AlVO4 (space group I4_1md) | ML-HSE06 | electronic dielectric constant: 5.95
film of tetragonal InBi(001) on orthorhombic Sr2Sn(001) | ML-r2SCAN+rVV10 with HSE06 band edges (remark: this method failed a lab check) | n-type SBH: 0.55 eV
a-Si0.72Sr0.28O0.86N0.573 | ML-r2SCAN (remark: a learned potential made the glass) | formation energy: -2.26 eV atom⁻¹
Al0.1875Ga0.8125As/GaAs heterostructure, (001) orientation, at the in-plane lattice constant of AlAs0.3125P0.6875 | ML-HSE06 + SOC (remark: this method failed a lab check) | band offset VBM(first layer) − VBM(second layer): -0.12 eV
ZrGa/AlN(000-1) | ML-r2SCAN | interfacial energy: 2.06 J/m2
SrMoO4 (space group I41/amd), (110) surface, from the bulk band edges | ML-HSE06 | ionization potential: 8.81 eV
Mg2HgTe3 (space group Fdd2), N on Te's site | ML-r2SCAN with HSE06 band edges (remark: further charges may be stable) | acceptor level (-/0) above Ev: 0.21 eV
cubic CuBr(100)/tetragonal BaWO4(001) heterojunction | ML-r2SCAN+rVV10 with HSE06 band edges | band offset VBM(film) − VBM(substrate): 3.29 eV
amorphous Si54Y42B4 oxide | ML-r2SCAN (remark: a learned potential made the glass) | dielectric constant κ (static): 9.5
Bi2Ca6MnSi7O24 (space group Cmm2) | ML-r2SCAN+U | effective mass of holes: 27.0 mₑ
HoMn3Al3Ni12Au3 (space group Cmce) | ML-r2SCAN | shear elastic modulus: 68 GPa
Ag2CdSiSe4 (201) surface (space group C2) | an ML model of the study of adsorption in HSE06 (starting from r2SCAN's structures) | hybrid-DFT (HSE06) adsorption energy for *H: 0.89 eV